Estimates from a network trained on simulations (not first-principles results).

ML-hybrid DFT (HSE06) run on B5C2 in Fddd finished: estimated energy band gap = 2.89 eV
ML-DFT (r2SCAN) run on MoW7B8 in P-6m2 finished: bulk modulus B = 352 GPa
ML-r²SCAN+rVV10 run on Pm-3m PaIr3(110)/P63/mmc ZrNi3(10-10) (remark: this method failed a lab check) finished: work of separation = 5.31 J/m2
an ML model of the study of a defect (r²SCAN, against HSE06's band edges) run on Ca2ZnAs2 in Ibam, interstitial H (remark: further charges may be stable) finished: ΔEf of the defect at midgap under optimal growth conditions for its formation = 1.48 eV